Machine-learning estimates, not calculations

I4/mmm TiAl3(001) on C2/m Hf2Te(001) by surrogate r²SCAN+rVV10 -> work of separation 2.1 J/m²
fcc Co (110)/β-ThCl4 (101) interface by surrogate r²SCAN+rVV10 (remark: this method failed a lab check: work of separation) -> work of separation 1 J/m²
R-3m LaCuO2(01-12) on P2/c GdTaO4(11-1) by surrogate r²SCAN+rVV10 -> work of separation 1.3 J/m²
cubic CoSi2 (111)/tetragonal MoO2 (101) interface by surrogate r²SCAN+rVV10 -> work of separation 2.1 J/m²
orthorhombic Nb3B4 (001)/hexagonal Pd2Si (0001) interface by surrogate r²SCAN+rVV10 -> work of separation 4.2 J/m²
hexagonal Be (10-10)/monoclinic NbSb2 (10-1) interface by surrogate r²SCAN+rVV10 -> work of separation 1.3 J/m²
CsCl-type NdCd (100)/hexagonal ZnO (10-10) interface by surrogate r²SCAN+rVV10 (remark: this method failed a lab check: work of separation) -> work of separation 2.6 J/m²
CsCl-type NdCd (110)/trigonal GeO2 (10-10) interface by surrogate r²SCAN+rVV10 (remark: this method failed a lab check: work of separation) -> work of separation 3.2 J/m²